Machine-learning estimates (not calculations).

Formula; Symmetry; Method; Bulk elastic modulus [GPa]
monoclinic V₂Sm₃CsTeO₁₃; No. 9; ML-r²SCAN+rVV10; 95
monoclinic Ta₄Cu₂O₁₁; No. 14; ML-r2SCAN meta-GGA; 191
rhombohedral IrCo₈Zr₃; No. 160; ML-r2SCAN meta-GGA; 185
rhombohedral Ta₁₀N₉; No. 166; ML-r2SCAN meta-GGA; 345